Surrogate-model predictions

| Compound | Space group | Case | Method | Result |
|---|---|---|---|---|
| silicon | - | complex of the In-on-Si substitution and the O-on-Si substitution at nearest-neighbour separation | ML-predicted HSE06 | binding energy, neutral complex from neutral partners 2.24 eV |
| monoclinic HfO2 | - | nearest-neighbor pair of an extra, interstitial K atom and substitutional W on the Hf sublattice | ML-predicted HSE06 | binding energy of the pair in charge state +1 0.17 eV |
| sphalerite ZnSe | - | complex of a Nb atom occupying a Zn site and Ta substituting for Zn | ML-estimated HSE06 | binding energy (positive if they attract) (Nb_Zn(0) + Ta_Zn(+1) → Nb_Zn–Ta_Zn(+1)) 0.21 eV |
| monoclinic ZrO2 | P21/c | Ca on Zr's site next to interstitial Na | ML-predicted HSE06 | reaction energy gain for Ca_Zr(-2) + Na_i(+1) → Ca_Zr–Na_i(-1) 0.67 eV |
| alpha-GaN | - | Co at an interstitial site immediately neighbouring one Hf atom in place of a host Ga atom | surrogate HSE06 | energy gain upon Hf_Ga(+1) + Co_i(+1) → Hf_Ga–Co_i(+2) -0.36 eV |
| β-Si3N4 | - | Zr occupying one Si site paired with the B-on-Si substitution at nearest-neighbour distance | ML-estimated HSE06 | binding energy (Fermi level at mid-gap) 0.35 eV |
| Hf0.5Zr0.5O2 in hafnia's polar orthorhombic form, with Hf and Zr in alternate (001) planes | - | P replacing a Hf atom beside Ga replacing a Hf atom | ML-predicted HSE06 | complex binding energy, Ga_Hf(0) + P_Hf(+1) → Ga_Hf–P_Hf(+1) 0.56 eV |
| quartz (SiO2) | P3221 | nearest-neighbor pair of an extra, interstitial O atom and a Li interstitial | estimated HSE06 | defect-pair binding energy for Li_i(+1) + O_i(0) → Li_i–O_i(+1) 0.24 eV |
| 4H-SiC | - | magnesium at a silicon site beside silver in place of one silicon atom | ML-HSE06 | fixed-charge binding energy for Ag_Si(-1) + Mg_Si(-1) → Ag_Si–Mg_Si(-2) 0.11 eV |
| bixbyite In2O3 | - | Nb_In-H_i complex | surrogate HSE06 | neutral binding energy -0.47 eV |
| CuAu-type InGaAs2 | - | first-neighbour pair formed by one S atom in place of a host As atom and a single La atom replacing In, an ordered alloy | ML-predicted HSE06 | binding energy (positive if they attract) (La_In(0) + S_As(+1) → La_In–S_As(+1)) 0.24 eV |
| wurtzite AlN | P63mc | Mg_Al substitutional defect next to interstitial Be | estimated HSE06 | reaction energy gain for Mg_Al(-1) + Be_i(+2) → Mg_Al–Be_i(+1) 1.62 eV |
| InGaZnO4 | P2/m | first-neighbour pair formed by P at a site normally held by In and one B atom in place of a host Zn atom, an ordered alloy | ML-HSE06 | fixed-charge binding energy for B_Zn(+1) + P_In(+2) → B_Zn–P_In(+3) -0.05 eV |
| zinc-blende SiGe | F-43m | vacancy of Si next to interstitial Co, an ordered alloy | surrogate HSE06 | binding energy of the neutral pair 1.88 eV |
| hafnon, HfSiO4 | - | Ag on Si's site next to interstitial Cu | ML-HSE06 | reaction energy gain for Ag_Si(-3) + Cu_i(-1) → Ag_Si–Cu_i(-4) -0.16 eV |
| bulk hexagonal BN | - | Al on B's site next to interstitial Na | ML-HSE06 | binding energy associated with Al_B(0) + Na_i(-1) → Al_B–Na_i(-1) 3.09 eV |
| rutile SnO2 | - | barium on the tin site paired with a zinc atom occupying a tin site | ML-estimated HSE06 | binding energy (positive if they attract) (Ba_Sn(-1) + Zn_Sn(-1) → Ba_Sn–Zn_Sn(-2)) 1.09 eV |
| zinc-blende InP | F-43m | Ca atom occupying an In site paired with an I_P substitution | estimated HSE06 | pair binding energy (Ca_In(-1) + I_P(+2) → Ca_In–I_P(+1)) 0.87 eV |
| 3C-GaP | - | 1NN complex of substitutional Be on the Ga site with the O_P substitutional defect | surrogate HSE06 | binding energy of the pair in charge state -2 0.02 eV |
| bulk 2H-WSe2 | - | Sn at a site normally held by W next to a single O atom replacing Se | estimated HSE06 | binding energy (positive if they attract) (O_Se(0) + Sn_W(0) → O_Se–Sn_W(0)) 0.23 eV |
| theta-Al2O3 | - | Co interstitial and an interstitial K atom side by side | ML-estimated HSE06 | defect-pair binding energy for Co_i(0) + K_i(+1) → Co_i–K_i(+1) 0.27 eV |
| cuprite (Cu2O) | - | Ca on Cu's site next to Na on Cu's site | surrogate HSE06 | stabilization energy of the pair in Ca_Cu(-1) + Na_Cu(0) → Ca_Cu–Na_Cu(-1) 0.07 eV |
| zinc-blende BAs | - | Mg atom occupying a B site next to the As vacancy | surrogate HSE06 | binding energy associated with Mg_B(-1) + v_As(+1) → Mg_B–v_As(0) 2.26 eV |
| cubic Y2O3 | - | Be_Y-Na_i pair | surrogate HSE06 | complex binding energy for total charge 0 1.04 eV |